Estimated by a model fitted to DFT

* hexagonal Zr2InN(0001) grown on tetragonal rubidium azide (001): estimated r2SCAN+rVV10 (remark: this method failed a lab check: work of separation) work of separation 2.38 J/m2
* orthorhombic ZrPtGe(100) grown on orthorhombic SrNbO3(010): estimated r2SCAN+rVV10 work of separation 2.99 J/m2
* hexagonal tantalum disulfide (0001) grown on orthorhombic palladium monogermanide (111): estimated r2SCAN+rVV10 work of separation 1.14 J/m2
* F-43m CdTe(110) on I-42d ZnSnAs2(110): estimated r2SCAN+rVV10 work of separation 0.49 J/m2
* Cu(111) on NiSi(111) (MnP structure): estimated r2SCAN+rVV10 (remark: this method has passed no lab check, and failed one on pairs that react) work of separation 2.99 J/m2
* monoclinic tantalum diarsenide (20-1) grown on orthorhombic niobium monoboride (010): estimated r2SCAN+rVV10 work of separation 3.61 J/m2
* hexagonal vanadium aluminum carbide (0001) grown on rhombohedral zinc hexafluorostannate (01-12): estimated r2SCAN+rVV10 (remark: this method failed a lab check: work of separation) work of separation 2.57 J/m2
* rhombohedral RbLaO2(0001) grown on tetragonal InGaSb2(100) [zincblende (110)]: estimated r2SCAN+rVV10 work of separation 0.28 J/m2
* rhombohedral nickel subsulfide (10-11) grown on hexagonal titanium(10-11): estimated r2SCAN+rVV10 work of separation 3.98 J/m2
* La(111) on Si-ended W5Si3(110) (W5Si3 structure): estimated r2SCAN+rVV10 (remark: this method has passed no lab check, and failed one on pairs that react) work of separation 2.72 J/m2
* P63/mcm Nb5N6(0001) on Pm-3m TiTc(100): estimated r2SCAN+rVV10 work of separation 2.8 J/m2
* tetragonal hafnium silicate (101) grown on tetragonal Ca4As2O(001): estimated r2SCAN+rVV10 work of separation 1.52 J/m2
* orthorhombic ZrPtGe(100) grown on cubic NdCd(100): estimated r2SCAN+rVV10 work of separation 3.59 J/m2
* zirconium silicate (101)–iridium(001) interface: estimated r2SCAN+rVV10 (remark: this method failed a lab check: a work of adhesion's change between two substrates) work of separation 1.6 J/m2
* hexagonal actinium chloride (10-10) grown on rhombohedral RbLaSe2(0001): estimated r2SCAN+rVV10 work of separation 0.23 J/m2
* trigonal palladium ditelluride (0001) grown on hexagonal Ta5N6(0001): estimated r2SCAN+rVV10 work of separation 2.1 J/m2
* hexagonal titanium(0001) grown on trigonal lanthanum oxide (0001): estimated r2SCAN+rVV10 (remark: this method failed a lab check: work of separation) work of separation 2.17 J/m2
* P4/nmm LaSF(101) on F-43m ZnSe(100): estimated r2SCAN+rVV10 work of separation 0.81 J/m2
* orthorhombic Nb2B3(010) grown on cubic magnesium germanide (110): estimated r2SCAN+rVV10 (remark: this method failed a lab check: work of separation) work of separation 2.49 J/m2
* N-terminated ε-TaN-structured tantalum nitride (11−21)–copper(001) interface: estimated r2SCAN+rVV10 (remark: this method has passed no lab check, and failed one on pairs that react) work of separation 2.46 J/m2
* P6/mmm NbAu2(10-10) on P4/nmm NdSF(001): estimated r2SCAN+rVV10 (remark: this method failed a lab check: work of separation) work of separation 2.22 J/m2
* cubic platinum(110) grown on cubic Mo3Ga(100): estimated r2SCAN+rVV10 work of separation 5.7 J/m2
* cubic calcium(100) grown on cubic PrPt2(110): estimated r2SCAN+rVV10 work of separation 2.58 J/m2
* trigonal selenium(10-10) grown on tetragonal Cs2HgO2(101): estimated r2SCAN+rVV10 work of separation 0.28 J/m2